1. Ba2CaO6Te (R-3, No. 148), vacant Ba site, Δμ at the growth limit of lowest defect ΔH_f: ML-r2SCAN with HSE06 band edges (remark: further charges may be stable) formation energy with the Fermi level at midgap 0.19 eV
2. As3Ba2CoOs3Sb (P4mm, No. 99): ML-r2SCAN, from the Fermi surface average Drude plasma frequency 2.87 eV